Estimated by a model fitted to DFT

Calculations on Ca at a site normally held by Hf and Be at an interstitial site side by side in polar orthorhombic HfO2 with ML-HSE06 yield a binding energy (positive if they attract) (between neutral defects) of 7.59 eV.
Calculations on vacancy-mediated Ni diffusion in SiC (space group F-43m) (3C, on Si's site, paired with a vacancy of Si, charge -2) with estimated r2SCAN yield a long-range migration barrier of 3.95 eV.